{"compound": "Ga₄HfN₅", "space_group": "#166", "system": "(101̄4) surface plane", "method": "an ML model of the study of adsorption in HSE06 (starting from r2SCAN's structures)", "adsorption energy of S by HSE06 [eV]": -1.20}
{"compound": "Ba₂Cu₃Ge₂₀La", "space_group": "#47", "system": "(101) surface plane", "method": "ML-RPBE", "adsorption energy of C by RPBE [eV]": 3.42}